crystal, symmetry, functional, mean phonon frequency [cm-1]
Au20Al3B6 (gold aluminum boride), No. 225, ML-r2SCAN, 167
Zr3SnO8, P-43m, ML-r2SCAN, 374
Sr2AgAuO4 (strontium silver gold oxide), No. 12, ML-r2SCAN, 255
RbMgInAs2 (rubidium magnesium indium arsenide), No. 12, ML-r2SCAN+rVV10, 141
intermetallic SrMgAu, No. 62, ML-r2SCAN, 117
Rb2CaCdF6 (rubidium calcium cadmium fluoride), No. 87, ML-r2SCAN, 183
mercuric cyanamide, No. 166, ML-r2SCAN, 527
calcium sulphite, No. 11, ML-r2SCAN, 414